Estimates, from a fitted model

Columns: ML-estimated band gap E_g [eV]; ML-estimated hardness [GPa]
RbTe₂O₆, 1.37, 5.4
WSe0.23Te1.77, 0.42, 2.69
MgAl2Se4, 3.46, 2.60
KAl2BiO5, 3.75, 5.7
Zn₀.₈S₀.₅₅Ga₀.₂P₀.₄₅, 2.40, 4.65
monoclinic K₃AlMo₄O₁₅ (No. 14), 3.55, 3.10
NaBiW₂O₆, 1.53, 6.3
InO, 1.75, 4.64
YP₃(PbO₄)₃, 4.31, 3.54
KZn2BCl1.98F0.02O3, 6.40, 2.72
GaAs₀.₈Sb₀.₂, 0.96, 6.0
La₂O₃Fe₁.₇Co₀.₃S₂, 1.64, 4.97
GdHo₄CoSi₂O₁₃, 3.78, 9.3
Lu₂TeW₄O₁₃, 1.93, 6.4
Ag₂ZrSi₃O₉, 4.28, 6.5
Nd₀.₉₇La₀.₀₃Br₃, 4.43, 0.79